Approximate values from a learned model for real and hypothetical materials (not calculations).

| Formula | Symmetry | Case | Functional | Remark | Ionization energy [eV] |
|---|---|---|---|---|---|
| AlYO3(2 0 -1) surface | C2/m, monoclinic | - | ML-DFT (r2SCAN) | - | 6.76 |
| As2Te3 | P-43m | (100) surface | ML-r2SCAN+rVV10 | - | 4.89 |
| GeCO3(10-14) surface | R-3c, rhombohedral | - | ML-DFT (r2SCAN) | - | 6.25 |
| Mg2Ti3O8 | R-3m | (0001) surface | ML-DFT (r2SCAN) | - | 5.90 |
| Sc2I2Cl(0 0 1) surface | Pmmn, orthorhombic | - | ML-r2SCAN+rVV10 | - | 4.04 |
| NaNbTe2(0 1 0) surface | Cmcm, orthorhombic | - | ML-DFT (r2SCAN) | - | 2.24 |
| Bi14PdCl16(1 -1 0) surface | P-1, triclinic | - | ML-r2SCAN+rVV10 | - | 6.00 |
| MgYInO4(1 2 1) surface | Pnma, orthorhombic | - | ML-DFT (r2SCAN) | - | 5.93 |
| K2ZnSiTe4(1 1 0) surface | I-42m, tetragonal | - | ML-r2SCAN+rVV10 | - | 3.28 |
| elpasolite Cs2NaGdF6(1 1 0) surface | - | - | ML-DFT (r2SCAN) | - | 7.42 |
| CuBr (copper(I) bromide) | F-43m, cubic | (3 1 1) face | ML-r2SCAN+rVV10 | - | 5.16 |
| La3Ga5O12 (lanthanum gallium garnet) | P-1, triclinic | (1 1 0) face | ML-DFT (r2SCAN) | - | 6.06 |
| KLiTiF6(-1 1 1) surface | P1, triclinic | - | ML-DFT (r2SCAN) | - | 9.19 |
| TlSmSe2(10-11) surface | R-3m, rhombohedral | - | ML-r2SCAN+rVV10 | 4f levels left out | 4.82 |
| Sr3Sc2O5Cl2(1 0 0) surface | I4/mmm, tetragonal | - | ML-r2SCAN+rVV10 | - | 4.79 |
| In2HfI6(1 0 0) surface | P21/c, monoclinic | - | ML-r2SCAN+rVV10 | - | 5.95 |
| Mg3(BO3)(OH)3(20-21) surface | P-6m2, hexagonal | - | ML-r2SCAN+rVV10 | - | 5.02 |
| CdMnGa4Se8(1 1 0) surface | P212121, orthorhombic | - | ML-DFT (r2SCAN) | - | 5.75 |
| TlAgBeHgSe4 | Pc | (010) surface | ML-DFT (r2SCAN) | - | 5.64 |
| TlBa4SbO8(2 2 1) surface | Cmmm, orthorhombic | - | ML-r2SCAN+D4 | - | 4.06 |
| Sr2LaAlO5(1 1 0) surface | Ima2, orthorhombic | - | ML-r2SCAN+rVV10 | - | 4.18 |
| MnSiP5(2 -1 0) surface | P1, triclinic | - | ML-DFT (r2SCAN) | - | 5.19 |
| K2Ag4Pb3F12(0 1 0) surface | Pbam, orthorhombic | - | ML-DFT (r2SCAN) | - | 5.69 |
| ZrPbO4(1 1 0) surface | P2/c, monoclinic | - | ML-DFT (r2SCAN) | - | 7.13 |
| In3AsSe3(0 1 0) surface | Cm, monoclinic | - | ML-DFT (r2SCAN) | - | 5.63 |
| Tl2SrNpS4(0 0 1) surface | P2/m, monoclinic | - | ML-r2SCAN+rVV10 | - | 4.52 |
| RhAs2 | P21/c | (010) surface | ML-DFT (r2SCAN) | - | 5.24 |
| Bi2Sb3N7 | P-421m | (001) surface | ML-DFT (r2SCAN) | - | 4.53 |
| SrMg2Al2HgO7(0 1 1) surface | Cm, monoclinic | - | ML-r2SCAN+U | - | 5.56 |
| Ca2Mn3O8(10-10) surface | P63mc, hexagonal | - | ML-DFT (r2SCAN) | - | 5.30 |
| ordered NaTa0.5Nb1.5I2O4(1 0 -1) surface | P-1, triclinic | - | ML-r2SCAN+U | - | 4.83 |
| SrGaGeSe2 | P21 | (001) surface | ML-DFT (r2SCAN) | - | 4.66 |